Machine-learning estimates, not calculations

ML-r2SCAN+rVV10 run on Fm-3m HgPo(110) on Pm-3n Cr3Si(110) finished: work of interfacial separation = 3.29 J/m^2
ML-r2SCAN+rVV10 run on orthorhombic Mo2C(101)/cubic Ir(111) finished: work of interfacial separation = 4.65 J/m^2
ML-r2SCAN+rVV10 run on fcc Au(111)/D022 NbGa3(101) finished: work of interfacial separation = 2.67 J/m^2
ML-r2SCAN+rVV10 run on Cu3Au(111) on Si-ended Ti3SiC2(0001) (312 MAX structure) (remark: this method has passed no lab check, and failed one on pairs that react) finished: work of separation (WoS) = 2.96 J/m^2
ML-r2SCAN+rVV10 run on tetragonal Zr2Ni(101)/tetragonal ZnCN2(110) (remark: this method failed a lab check: work of separation) finished: work of interfacial separation = 1.7 J/m^2
ML-r2SCAN+rVV10 run on cubic ScAuSn(110)/tetragonal CuAlSe2(110) finished: work of interfacial separation = 1.11 J/m^2
ML-r2SCAN+rVV10 run on tetragonal MoO2(100)/hexagonal ZrB2(11-20) finished: work of interfacial separation = 2.52 J/m^2
ML-r2SCAN+rVV10 run on tetragonal TiH2(101)/tetragonal Ni2B(110) finished: work of interfacial separation = 3.23 J/m^2
ML-r2SCAN+rVV10 run on hexagonal ZrB2(10-11)/bcc Cs(111) finished: work of interfacial separation = 0.7 J/m^2
ML-r2SCAN+rVV10 run on Cu3Au(111) on ZnTiO3(10−14) (ilmenite type) (remark: this method failed a lab check: a work of adhesion's change between two substrates) finished: work of separation (WoS) = 0.94 J/m^2
ML-r2SCAN+rVV10 run on rhombohedral CaGa2As2(10-14)/hexagonal MoS2(0001) finished: work of interfacial separation = 0.4 J/m^2
ML-r2SCAN+rVV10 run on hexagonal TiB2(10-12)/cubic TiW(100) [bcc (100)] finished: work of interfacial separation = 5.18 J/m^2
ML-r2SCAN+rVV10 run on I4/mmm In(110) on Im-3m Mo(111) finished: work of interfacial separation = 2.92 J/m^2
ML-r2SCAN+rVV10 run on tetragonal Mo3B2(100)/rhombohedral LiRhO2(10-14) (remark: this method failed a lab check: work of separation) finished: work of interfacial separation = 4.03 J/m^2
ML-r2SCAN+rVV10 run on cubic SiGe(110)/tetragonal LaOF(100) finished: work of interfacial separation = 1.82 J/m^2
ML-r2SCAN+rVV10 run on β-W(100)/cubic LaPt2(100) finished: work of interfacial separation = 3.85 J/m^2